orthorhombic Bi3Pt2Sr3 (#63); ML-r²SCAN+rVV10; plasma energy ħω_p 2.49 eV
AgAu3 (I4/mmm); ML-r²SCAN; plasma energy ħω_p 8.39 eV
cubic Fe2NbGa (#225); ML-r²SCAN; plasma energy ħω_p 2.51 eV
P4Ga (I4/m); ML-r²SCAN; plasma energy ħω_p 4.11 eV
Zr2Sc2N (C2); ML-r²SCAN; plasma energy ħω_p 2.02 eV
ZrZn2Ir (R3m); ML-r²SCAN; plasma energy ħω_p 4.41 eV
tetragonal Co4Ti4Ge7 (#139); ML-r²SCAN; plasma energy ħω_p 2.07 eV
monoclinic ordered La3GeSe0.5S1.5 (#12); ML-r²SCAN; r2SCAN plasma frequency 3.18 eV
cubic AlBe4Y (#216); ML-r²SCAN; plasma energy ħω_p 4.57 eV
trigonal ordered La4Sn0.75Ge0.25AsSe2 (#156); ML-r²SCAN+rVV10; plasma energy ħω_p 1.82 eV
hexagonal Zr5Ge3N (#193); ML-r²SCAN; plasma energy ħω_p 2.57 eV
orthorhombic Ta4P7 (#20); ML-r²SCAN; plasma energy ħω_p 2.32 eV
orthorhombic Y2GeBa2 (#62); ML-r²SCAN; plasma energy ħω_p 1.11 eV
La5Rh2Ir2 (P-4m2); ML-r²SCAN; plasma energy ħω_p 2.53 eV
hexagonal B6NiZn2 (#189); ML-r²SCAN; plasma energy ħω_p 4.61 eV
hexagonal Y2VHf6 (#189); ML-r²SCAN; plasma energy ħω_p 2.16 eV
monoclinic Hg2Pt7U (#12); ML-r²SCAN; plasma energy ħω_p 2.88 eV
orthorhombic AuCu5 (#65); ML-r²SCAN; plasma energy ħω_p 8.17 eV
orthorhombic Rh5NiHf6 (#71); ML-r²SCAN; plasma energy ħω_p 4.76 eV
tetragonal Zn3CuNi4 (#123); ML-r²SCAN; plasma energy ħω_p 5.30 eV
NiPt3Au4 (Immm); ML-r²SCAN; plasma energy ħω_p 4.97 eV
La4Mg16Zn2Ni8Rh (I4/mmm); ML-r²SCAN; plasma energy ħω_p 2.80 eV
monoclinic Ni2Mn2SrKH12 (#10); ML-r²SCAN; plasma energy ħω_p 1.46 eV
cubic BiSc3B (#221); ML-r²SCAN, from the Fermi surface; direction-averaged plasma frequency 2.97 eV